compound & symmetry & system & functional & remark & result \\
\hline
Al$_5$Cu$_2$Hf & I4/mmm & - & ML-DFT-r2SCAN & - & plasma frequency 5.0 eV \\
amorphous Pd94B6 oxide & - & - & ML-DFT-r2SCAN & a learned potential made the glass & static dielectric constant 16 \\
Cr$_2$O$_4$P$_4$S$_2$TeZn$_3$ & I$\bar{4}$m2 & - & ML-evGW0 & - & estimated band gap 1.1 eV \\
BaAgAs3O9 & P212121 & Ag and Ba on each other's sites, charge: 0 & ML-DFT-r2SCAN & - & energy to exchange two nearby atoms 1.2 eV \\
AsSiTa & Pnma & - & ML-DFT-r2SCAN & - & formation energy -0.5 eV/atom \\
BaRh2Cu & C2/m & - & ML-DFT-r2SCAN & - & estimated band gap 0.0 eV \\
β-Al$_{1.5}$Ga$_{0.5}$O$_3$/β-AlIn$_{0.5}$Ga$_{0.5}$O$_3$ heterojunction, ($\bar{2}$01) orientation, at the in-plane lattice constant of β-Al$_{0.5}$Ga$_{1.5}$O$_3$ & - & - & an ML model of a dielectric-dependent hybrid + SOC & this method failed a lab check & electron barrier from the first layer into the second -1.0 eV \\
amorphous silicon tantalum oxynitride (Ta/(Si+Ta) = 0.35, N/(N+O) = 0.14) & - & - & ML-DFT-HSE06 & a learned potential made the glass & estimated gap with tail states 3.8 eV \\
K2Th2SnTe6 & C2/m & - & ML-r²SCAN+rVV10 & - & hole mass 1.9 m_e \\
Sc2MoCo & P21/m & - & ML-DFT-r2SCAN & - & estimated band gap 0.0 eV \\
Ag$_2$LiO$_4$V & P2$_1$/c & at a temperature of 300 K & ML-DFT-r2SCAN & - & isotopically pure lattice thermal conductivity 1.0 W/(m K) \\
P$_8$Sn$_3$Zn$_6$(112) slab & P$\bar{4}$m2 & - & ML-DFT-r2SCAN & - & adsorption energy of H by r2SCAN -0.5 eV \\
ZnSe0.5Te0.5/GaAs on GaAs0.75P0.25(110) & - & - & ML-HSE06 + SOC & this method failed a lab check & hole barrier from the first layer into the second -0.2 eV \\
LaAl$_{0.25}$In$_{0.75}$O$_3$/PbTiO$_3$ heterojunction, (001) orientation, at the in-plane lattice constant of KTaO$_3$ & - & - & an ML model of a dielectric-dependent hybrid + SOC & this method failed a lab check & electron barrier from the first layer into the second -2.1 eV \\
AlBeO$_6$ScSn & Pna2$_1$ & at a temperature of 300 K & ML-DFT-r2SCAN & - & isotopically pure lattice thermal conductivity 8 W/(m K) \\
LaS$_6$Sb$_3$ & P2$_1$/m & - & ML-r²SCAN+rVV10 & - & electron effective mass 0.6 m_e \\